Estimates, from a fitted model

For each compound: ML-estimated band gap [electron volts]; ML-estimated enthalpy of formation from the elements [eV/atom]; ML-estimated thermal conductivity [W m⁻¹ K⁻¹]; ML-estimated bulk modulus [GPa]
NdNa₃S₆ is 2.30 -1.28 1.02 30.8
GePSe₃ is 1.83 -0.25 2.06 28.0
Cs₉Sm₂V₄SbO₁₉ is 3.38 -2.52 0.89 42.9
K₂CdSiO₄ is 4.26 -2.33 2.09 61
CsFe₁.₉₈Mn₀.₀₂S₃ (Cmcm) is 0.76 -0.91 2.30 23.0
K₃Gd₃Ge₇Se₂₀ is 2.05 -0.94 0.73 25.8
Li₃NaMnCl₆ is 5.06 -1.95 1.22 28.6
LaV₃S₂O₁₅ is 2.91 -2.24 2.22 51
Cs₃Ta₂SbSe₁₁ is 1.48 -0.84 0.480 16.6
Co₂Pr₂O₅ (P1̄) is 1.78 -2.62 2.29 135
Sc1.945P0.0319Ti0.001O3 is 5.94 -3.94 11.8 187
Bi₃MgInS₇ is 1.31 -0.60 0.72 46.4
RbGaP₂S₇ is 3.16 -0.71 1.10 17.8
Dy2S2.3Se0.7 is 2.50 -2.32 2.02 74
Er2ZrS5 is 1.53 -2.12 1.57 90
GeH₃CI₃ (P2₁/c) is 2.77 -0.14 1.13 9.4
BHgNdSe₄ is 2.00 -0.93 0.75 45.3
EuGe₆K₃O₁₅ is 3.77 -2.20 2.37 69
GaInGeS is 1.24 -0.43 2.86 63
SrSb₀.₀₄P₁.₉₆F₁₂ is 9.56 -3.08 1.32 18.7
CsBa₃ClO₃ is 4.17 -2.66 0.92 43.3
Ba0.2Ca0.8SI4O12 is 4.02 -1.06 1.24 31.4
NdScBeO₄ is 5.51 -3.66 2.88 161
EuMgCrO₄ is 2.40 -2.99 5.8 147